According to ML-HSE, tetragonal ordered RbLiSe0.5S0.5 (space group P4mm, No. 99) has an estimated energy band gap of 3.6 eV.
According to ML-HSE, orthorhombic Ba2As2S5 (space group Pca21, No. 29) has an estimated energy band gap of 2.1 eV.